Surrogate-model predictions

When a complex of a K interstitial and a Na atom at an interstitial site in alpha-quartz SiO2 [P3221] is calculated with ML-HSE06, the neutral-state association energy is 3.65 eV.

We ran ML-r2SCAN on vacancy-mediated Mo diffusion in SiC [F-43m] (3C, on Si's site, paired with a vacancy of Si, charge -1) and found that its energy barrier for diffusion (excluding formation) is 4.08 eV.

We ran ML-predicted r2SCAN on Sr_C + V_C complex carrying total charge -2 in C (diamond-cubic) and found that its migration barrier is 8.35 eV.

When vacancy-mediated lutetium diffusion in Al [Fm-3m] (fcc, on Al's site, paired with a vacancy of Al) is calculated with surrogate r2SCAN, the energy barrier for diffusion (excluding formation) is 1.38 eV.

We ran ML-predicted HSE06 on the In monovacancy paired with a vacant In site at nearest-neighbour distance in CuAu-I ordered InGaAs2 [P-4m2] (an ordered alloy) and found that its fixed-charge binding energy (q = -1) is 1.06 eV.

We ran ML-r2SCAN on interstitially diffusing Al carrying total charge 0 in silicon and found that its energy barrier for diffusion (excluding formation) is 1.36 eV.

We ran ML-predicted HSE06 on Hf replacing a Ga atom next to a Be_i interstitial in wurtzite GaN [P63mc] and found that its energy lowering upon pairing, Hf_Ga(+1) + Be_i(+2) + 2 e⁻ → Hf_Ga–Be_i(+1) is -0.18 eV.

We ran surrogate HSE06 on Hf on Ga's site next to Zr on Ga's site in zinc-blende GaAs and found that its binding energy (attraction positive) for Hf_Ga(+1) + Zr_Ga(+1) → Hf_Ga–Zr_Ga(+2) is -0.24 eV.